Neural-network predictions (not simulated directly):

Y3Pd2Al4 in C2/m | ML-r2SCAN | total DOS at the Fermi energy: 0.400 per eV per atom
In (101) on top of Sn-terminated CaSnO3 (010) | ML-r2SCAN+rVV10 (remark: this method failed a lab check) | work of adhesion (capped at twice the metal surface energy): 1.02 J m⁻²
La7Zn10Ag2Te4Ir3 in #65 | ML-r2SCAN | mean atomic volume: 23.5 A^3/atom
LiBiOS in #160 | ML-r2SCAN | splitting of the top two valence bands: 0.721 eV